Neural-network predictions.

## CaPbZn2F8 (No. 82)
ML-r2SCAN results
bandgap (r2SCAN, SOC not included): 5.38 eV

## KIn3Cr2S8(SH)6 (No. 166)
ML-r2SCAN results
bandgap (r2SCAN, SOC not included): 1.30 eV

## C20H12F4Ag2 (No. 14)
ML-r2SCAN results
bandgap (r2SCAN, SOC not included): 3.01 eV

## RbSeH (P21/m)
ML-r2SCAN results
bandgap (r2SCAN, SOC not included): 3.10 eV

## KSr2ClO6 (No. 148)
ML-r2SCAN results
bandgap (r2SCAN, SOC not included): 3.77 eV

## BaCu2SnSe3O (No. 1)
ML-r2SCAN results
bandgap (r2SCAN, SOC not included): 0.92 eV

## Rb7TlCd2SbCl19 (I41/amd)
ML-r2SCAN results
bandgap (r2SCAN, SOC not included): 1.03 eV

## ZnB2O2(OH)4 (No. 15)
ML-r2SCAN results
bandgap (r2SCAN, SOC not included): 5.43 eV

## SrTiF6 (I4/m)
ML-r2SCAN results
bandgap (r2SCAN, SOC not included): 5.30 eV

## ordered Mg0.75Cd0.25Se (No. 215)
ML-r2SCAN results
bandgap (r2SCAN, SOC not included): 2.65 eV

## Na2CuPS4 (No. 82)
ML-r2SCAN results
bandgap (r2SCAN, SOC not included): 2.38 eV

## V2CrSn2GeO12 (Cm)
ML-r2SCAN results
bandgap (r2SCAN, SOC not included): 0.53 eV

## Ac2O2Se (I212121)
ML-r2SCAN results
bandgap (r2SCAN, SOC not included): 2.90 eV

## C4H4IKO5 (No. 14)
ML-r2SCAN results
bandgap (r2SCAN, SOC not included): 2.86 eV

## CuNbO4 (No. 9)
ML-r2SCAN results
bandgap (r2SCAN, SOC not included): 0.67 eV

## ordered Mg2Ge0.5Si0.5 (No. 166)
ML-r2SCAN results
bandgap (r2SCAN, SOC not included): 0.49 eV

## Li3Y2HfTaZnO10 (No. 6)
ML-r2SCAN results
bandgap (r2SCAN, SOC not included): 3.71 eV

## Mg2GeTe4 (No. 121)
ML-r2SCAN results
bandgap (r2SCAN, SOC not included): 1.29 eV

## Y6Ga2SiS14 (No. 195)
ML-r2SCAN results
bandgap (r2SCAN, SOC not included): 2.63 eV

## C11H11Ti3O2 (No. 9)
ML-r2SCAN results
bandgap (r2SCAN, SOC not included): 1.64 eV

## Cs9Mg6Au3Se7S5 (R-3c)
ML-r2SCAN results
bandgap (r2SCAN, SOC not included): 2.55 eV

## C15H14Cl2 (No. 77)
ML-r2SCAN results
bandgap (r2SCAN, SOC not included): 3.87 eV

## HgSi2O5 (P21/c)
ML-r2SCAN results
bandgap (r2SCAN, SOC not included): 2.94 eV

## Hg2ZnTe2S (No. 36)
ML-r2SCAN results
bandgap (r2SCAN, SOC not included): 0.35 eV

## Rb2Ga2ZrTe6 (C2/m)
ML-r2SCAN results
bandgap (r2SCAN, SOC not included): 0.50 eV

## LaBe3H9 (No. 1)
ML-r2SCAN results
bandgap (r2SCAN, SOC not included): 3.54 eV

## Ba7Nb2Sb7Se14F20 (No. 2)
ML-r2SCAN results
bandgap (r2SCAN, SOC not included): 0.78 eV

## Ba4HfAs4 (No. 218)
ML-r2SCAN results
bandgap (r2SCAN, SOC not included): 1.49 eV

## AuAlTe2 (Pccm)
ML-r2SCAN results
bandgap (r2SCAN, SOC not included): 1.22 eV

## Pb2ZrO6 (No. 136)
ML-r2SCAN results
bandgap (r2SCAN, SOC not included): 1.00 eV

## BaMg3ZrN4 (No. 127)
ML-r2SCAN results
bandgap (r2SCAN, SOC not included): 2.44 eV

## Na2CoAgH6 (P-3m1)
ML-r2SCAN results
bandgap (r2SCAN, SOC not included): 1.75 eV